Machine-learning estimates for materials that may not exist:

ML-r²SCAN gives Cs2SnI6O18 [R-3] an electronic dielectric constant of 3.61. ML-r²SCAN on a learned potential's paths gives Sn_i migration in Sn5Pt2 [R-3m] (path: the easiest) a migration barrier of 0.27 eV. ML-r²SCAN predicts that Ba5CaSe6 [C2/m] (T/K = 300) has a κL (isotopically pure) of 4.2 W/(m K). ML-HSE06 with spin–orbit coupling gives the AlAs1−xPx (x = 0.375)/AlP1−xSbx (x = 0.5) heterojunction, coherently strained to (001)-oriented GaP (remark: this method failed a lab check) a VBM of AlAs0.625P0.375 relative to AlP0.5Sb0.5 of -0.92 eV.